Machine-learning estimates for possibly hypothetical materials (not simulated directly).

intermetallic ScNi₁₄Co in P4/mmm, #123
functional: ML-DFT (r2SCAN)
absorption cross section per particle volume (C_abs/V) for a small sphere immersed in water, 400 to 700 nm: 14.0 μm²/μm³

silver manganese iron oxide AgMnFeO₄ in P4₁22, #91
functional: ML-DFT (r2SCAN)
elastic modulus (E): 120 GPa